Values estimated by a neural network for known or invented materials.

ML-r2SCAN run on CdSiO₃ in P2₁/c finished: εs = 8.7
ML-r2SCAN+U and HSE06 run on CoSnTa₂O₈ in Pmma finished: εs = 33.4
ML-r2SCAN and r2SCAN+rVV10 run on Li₂Tl₂SnTe₄ in Fmm2 finished: εs = 26.1
ML-r2SCAN run on Na₃YZnP₂WO₁₂ in P2/c finished: εs = 11.2
ML-r2SCAN+U and HSE06 run on RbAuF₄ in Pbcm finished: εs = 4.56
ML-PBEsol+U run on Mn2RuO6 in P42/mnm finished: εs = 26.6
ML-r2SCAN run on Sc11Ge7BO32 in Cm finished: εs = 14.0
ML-r2SCAN and HSE06 run on Eu₂H₃Cl in P-3m1 finished: εs = 12.1
ML-r2SCANh run on TlHgGaF6 in P312 finished: εs = 11.0
ML-r2SCAN run on HfV2P2O12 in Pcca finished: εs = 10.2
ML-r2SCAN run on Rb15Fe4H45Rh6 in P63/mmc finished: εs = 7.8
ML-r2SCAN run on Li₂CeP₂ in P-3m1 finished: εs = 22.6
ML-PBEsol+U run on Ho₅W₂O₁₂ in Amm2 finished: εs = 17.6
ML-r2SCAN+U+rVV10 and HSE06 run on Al₂CrF₉ in P-3m1 finished: εs = 4.66
ML-r2SCAN run on SnSiF₆ in C2/c finished: εs = 19.0
ML-r2SCAN run on Nb2Ru3Ge2 in R3m finished: εs = 54.8
ML-r2SCAN and r2SCAN+rVV10 run on RbCaAl3Si5O16 in P-1 finished: εs = 5.69
ML-r2SCAN and r2SCAN+rVV10 run on Rb₆OBr₄ in R-3c finished: εs = 5.88
ML-r2SCAN run on Ba₃Y₂Zr₂Ge₅O₂₀ in P1 finished: εs = 13.4
ML-r2SCAN and r2SCAN+rVV10 run on Sr17Ca7Sb14As2 in P-3 finished: εs = 16.1
ML-r2SCAN and r2SCAN+rVV10 run on Hf₂TiO₆ in C2/m finished: εs = 27.0
ML-r2SCAN+U and HSE06 run on TiSc₅S₈ in I-4m2 finished: εs = 16.8
ML-r2SCAN+U and HSE06 run on CaSe₂O₆ in C2/m finished: εs = 8.0
ML-r2SCAN+U and HSE06 run on CoGeTeO₆ in P-31c finished: εs = 10.3
ML-r2SCAN run on Ba₂Ho(BO₃)₂F in P1 finished: εs = 11.3
ML-r2SCANh run on Mg₄Nb₃Zn₂N₉ in P-1 finished: εs = 13.8
ML-r2SCAN0 run on SmIO₅ in C2/c finished: εs = 11.7
ML-r2SCAN run on HfV₂O₇ in P6₃/mmc finished: εs = 12.3
ML-r2SCAN+rVV10 run on SiGeSe₂S₂ in R-3 finished: εs = 6.7
ML-r2SCAN+rVV10 run on Hf₇TiO₁₆ in P1 finished: εs = 23.4
ML-r2SCAN run on Cd₂CaB₆O₁₂ in R-3c finished: εs = 7.1
ML-r2SCAN run on Sr₃TbRuO₆ in R-3c finished: εs = 14.8